Estimates, from a fitted model

compound | ML-estimated electron affinity [electron-volts]
AgCs2CaC5S5N5: 2.1
Ca3Se6Te: 3.4
GeH8C11Br3N15: 3.3
GeH5CI3N2: 3.9
AgSi2: 4.0
SnH5CCl3N2: 3.4
F6Cl6: 4.1
BaH4N2: 1.1
CuRbCs2Te2Cl9: 3.6
Te0.18Se0.82: 4.6
FeCa3Se4: 3.2
Li2BaGeTe4 (P3_1): 4.2
RbBr0.9F0.1: 0.63
CsTeCl3: 3.4
Li2KSb: 1.9
GeO: 3.7
Ga0.95Al0.05Sb: 4.2
Cs0.9K0.1Cl: -0.03
Li0.9Zn0.19Ge1.81Ga0.1N3: 3.2
As0.5N0.5: 3.7
BrCl: 4.3
AgCs: 1.7
Ag3C6N6NaRb2: 2.5
K2RbP: 1.1